Machine-learning estimates, not calculations

| crystal | symmetry | case | functional | result |
|---|---|---|---|---|
| Ge | Fd-3m | Mo migration by the vacancy mechanism, diamond-cubic, on Ge's site, paired with a vacancy of Ge, charge -2 | ML-estimated r2SCAN | migration energy 1.61 eV |
| zinc-blende GaSb | - | mobile interstitial Zr, q = 0 | ML-r2SCAN | energy barrier for diffusion (excluding formation) 1.41 eV |
| Al2O3 | R-3c | N migration by the interstitial mechanism, corundum, charge +1 | surrogate r2SCAN | migration barrier 2.49 eV |
| SiC | F-43m | Co migration by the vacancy mechanism, 3C, on Si's site, paired with a vacancy of Si, charge 0 | estimated HSE06 | migration enthalpy 4.64 eV |
| wurtzite GaN | - | Ni interstitial in the +3 charge state | ML-predicted r2SCAN | activation energy for migration 1.35 eV |
| MgO | Fm-3m | 0 state of O-site Se with an adjacent O vacancy, rock-salt | ML-HSE06 | migration barrier 4.95 eV |
| Y3Al5O12 | Ia-3d | B in interstitial configuration with charge +1, garnet | ML-HSE06 | migration barrier 1.25 eV |
| fluorite-type CoSi2 | - | S on the Si site paired with a Si vacancy | ML-r2SCAN | migration barrier 2.06 eV |
| SnO2 | P42/mnm | +4 state of interstitially diffusing Fe, rutile | estimated HSE06 | diffusion barrier 1.22 eV |
| C | Fd-3m | H migration by the vacancy mechanism, diamond-cubic, on C's site, paired with a vacancy of C, charge +1 | ML-r2SCAN | rate-limiting migration barrier 3.4 eV |
| silicon | - | F_Si bound to a nearest-neighbour Si vacancy, q = -1 | ML-estimated r2SCAN | migration barrier 1.98 eV |
| ZnTe | - | Cr in interstitial configuration in charge state +3, zinc-blende | ML-estimated r2SCAN | activation energy for migration 1.13 eV |